Rough figures, taken from calculations and perturbed at random.

The barrier height for holes going from GaGeTe to Cu2WS4 that approximate r²SCAN+rVV10 with HSE06 band edges assigns to a bilayer with Cu2WS4 on top of GaGeTe (remark: this method failed a lab check: barrier for holes) is about 0.95 eV.
Entry for InOBr on SnSe2 (remark: this method failed a lab check: barrier for holes): approximate r²SCAN+rVV10 with HSE06 band edges barrier height for holes going from SnSe2 to InOBr = about 1.47 eV.
For SnO on phosphorene (remark: this method failed a lab check: barrier for holes), the barrier height for holes going from phosphorene to SnO expected from approximate r²SCAN+rVV10 with HSE06 band edges is 0.3 eV.
Estimated barrier height for holes going from ZrNI to phosphorene for a bilayer with phosphorene on top of ZrNI (remark: this method failed a lab check: barrier for holes) (approximate r²SCAN+rVV10 with HSE06 band edges): about -0.19 eV.
At the approximate r²SCAN+rVV10 with HSE06 band edges level, the barrier height for holes going from PbFI to PtSeS for PtSeS on PbFI (remark: this method failed a lab check: barrier for holes) is 0.04 eV.
In the case of SbI3 on phosphorene (remark: this method failed a lab check: barrier for holes), the barrier height for holes going from phosphorene to SbI3 from approximate r²SCAN+rVV10 with HSE06 band edges is 1.1 eV.
The approximate r²SCAN+rVV10 with HSE06 band edges number for the barrier height for holes going from TeO2 to SnSe2 of a bilayer with SnSe2 on top of TeO2 (remark: this method failed a lab check: barrier for holes) is about -0.4 eV.
The approximate r²SCAN+rVV10 with HSE06 band edges number for the barrier height for holes going from ZrSSe to YOBr of YOBr on ZrSSe (remark: this method failed a lab check: barrier for holes) is about 1.92 eV.
Note that the approximate r²SCAN+rVV10 with HSE06 band edges barrier height for holes going from ZrSe2 to Mo0.5W0.5S2 for a bilayer with W0.5Mo0.5S2 on top of ZrSe2 (remark: this method failed a lab check: barrier for holes) is -0.3 eV.
